Task: estimate the ML-DFT (r2SCAN) result for Zn3Ag3Ge2Au3 in P-3m1.
Answer: rms electron group velocity at EF 10 ×10⁵ m/s

Task: estimate the ML-DFT (r2SCAN) result for Zr5GaBi in P4/mmm.
Answer: rms electron group velocity at EF 3.1 ×10⁵ m/s

Task: estimate the ML-DFT (r2SCAN) result for AlZr3N in Pmn21.
Answer: rms electron group velocity at EF 3.1 ×10⁵ m/s

Task: estimate the ML-DFT (r2SCAN) result for SrRh2Ge2 in I4/mmm.
Answer: rms electron group velocity at EF 6.8 ×10⁵ m/s